Formula  Space group  Functional  Predicted band gap E_g [eV]
monoclinic Rb3CuO2  P21/c  ML-G0W0 with spin-orbit coupling  3.52
rhombohedral CsTl2Sc3F12  R-3m  ML-HSE06  6.52
rhombohedral Tl8Si5O14  R-3c  ML-HSE06  3.26
tetragonal Nb2Si2HgSe4O18  P4mm  ML-DD-RSH-CAM with spin-orbit coupling  5.63
tetragonal MgCu2SiGe3S19  P-4m2  ML-HSE06  2.51
tetragonal Cs4CaH4Se  I4/m  ML-G0W0 with spin-orbit coupling  4.75
orthorhombic Hf3Ge12Rh9Au8  Cmcm  ML-HSE06  0.00
tetragonal CaTl2PtF11  P4/mcc  ML-HSE06  2.08
monoclinic Bi4GeS7  C2/m  ML-HSE06 with spin-orbit coupling  0.80
BaSrNiWO6  F-43m  ML-HSE06  4.46
tetragonal MgPtN2  P4/m  ML-HSE06  1.52
tetragonal BaSr2SbAs  P4mm  ML-HSE06  1.67
orthorhombic SbAsS3  Cmc21  ML-HSE06  1.33
monoclinic KScAlAgO4  P21/c  ML-HSE06  3.74
Cs4Ag2SbP  Amm2  ML-HSE06  1.67
Ca2MgBe2HgO6  I-42m  ML-GW (G₀W₀@r2SCAN)  3.52
ScAgTe2  P3m1  ML-HSE06  1.30
tetragonal RbPtPS4  I4/mmm  ML-HSE06  2.77
monoclinic CrSiTeICl2  P21/c  ML-G0W0 with spin-orbit coupling  2.00
monoclinic SrCr2S4  P21/m  ML-HSE06  2.34
SrGdAl3O7  Cmm2  ML-DD-r2SCANH with spin-orbit coupling  7.74
triclinic Be6Ge2SiO12  P-1  ML-HSE06  6.40
orthorhombic ordered Ca0.5Sr0.5O2  Cmc21  ML-HSE06  4.81
rhombohedral CaGe2I6  R-3m  ML-HSE06+D3  2.77